| formula | space group | functional | result |
|---|---|---|---|
| rhombohedral Cs3AsTe3 | R3m | ML-r²SCAN+rVV10 | effective hole mass 3.04 m0 |
| orthorhombic Ce(AsO4)F | Pnma | ML-r2SCAN meta-GGA | effective hole mass 3.3 m0 |
| orthorhombic Y3Sc13H9N13 | Pmc21 | ML-HSE06 with spin-orbit coupling where it matters, averaged at 300 K, over all directions | HSE06 mean hole effective mass mh* 0.73 m0 |
| orthorhombic magnesium diselenite (MgSe2O5) | Cmcm | ML-r2SCAN meta-GGA | effective hole mass 1.44 m0 |